This document contains no calculations or measurements, only machine-learned estimates of what each named method would give. Some random noise has been added.

Density functional theory with ML-predicted HSE06 puts the E_bind (positive if bound) for neutral pair from neutral constituents for a complex of a Be-on-Cd substitution and a S-on-Te substitution in cubic CdTe at about 0.0 eV.
Using ML-predicted HSE06, we find that the binding energy (drop in energy from two distant neutral defects to one neutral pair) for substitutional O on the Mo site in the first coordination shell of Zn at a site normally held by Te in 1L MoTe2 is about 1.45 eV.
Applied to the In$_\text{W}$–N$_\text{Se}$ pair in 2H-WSe$_{2}$ (P6$_{3}$/mmc, no. 194), ML-predicted HSE06 gives the complex binding energy for neutral defects (positive = bound) as about 0.3 eV.
With exchange and correlation described by ML-predicted HSE06, the complex binding energy (neutral pair from neutral constituents, positive means attraction) for a complex of substitutional F on the P site and an interstitial Pt atom in zinc-blende gallium phosphide is about 2.06 eV.
Q: What is the ML-predicted HSE06 binding energy (> 0 is attractive) for neutral defects for interstitial Al next to interstitial Pt in 2H-WSe2 (P63/mmc)? A: 1.0 eV.
Estimated binding energy (positive if they attract) (between neutral defects) for the (S<sub>F</sub> + O<sub>i</sub>) complex in cubic CaF<sub>2</sub> (ML-predicted HSE06): 3.4 eV.
ML-predicted HSE06 | Ag(Si)-Ge(Si) in hafnon (hafnium silicate) | binding energy (positive if they attract) (between neutral defects) | about 0.3 eV
Going by ML-predicted HSE06, the binding energy (positive if they attract) (between neutral defects) for a nickel–chlorine defect pair (Ni_i–Cl_i) in aluminum arsenide should be 0.9 eV.
In ML-predicted HSE06, the complex binding energy (positive if bound) for neutral pair from neutral constituents associated with an Ag substitutional on Zn neighboring a Li interstitial (Ag_Zn–Liᵢ) in monoclinic IGZO (P2/m, chemically ordered alloy) is 2.9 eV.
The ML-predicted HSE06 number for the association energy (neutral defects, positive if bound) of sodium on the tungsten site neighboring hydrogen on the sulfur site (Na(W)–H(S)) in 2H-WS2 (P63/mmc) is about 1.55 eV.
ML-predicted HSE06 puts the binding energy (positive if they attract) (between neutral defects) for Re on Ga's site next to interstitial Na in β-Ga2O3 (C2/m) at about -0.26 eV.
Our ML-predicted HSE06 estimate of the association energy (energy released on pairing) for neutral defects for Br on O's site next to interstitial Cu in wurtzite ZnO (P63mc) is -0.6 eV.
For the binding energy (neutral pair from neutral constituents, energy released on pairing) for F on O's site next to Zr on Ti's site in tetragonal SrTiO3 (I4/mcm), the ML-predicted HSE06 value is 0.8 eV.
Estimated binding energy (positive if they attract) (between neutral defects) for the In-vacancy pair (In_Hf–V_O) in ferroelectric orthorhombic hafnium oxide (ML-predicted HSE06): 4.46 eV.
